Surrogate-model predictions:

According to ML-r2SCAN+U, Co3OF5 (Cm, monoclinic) has an E_form of -2.04 eV/atom.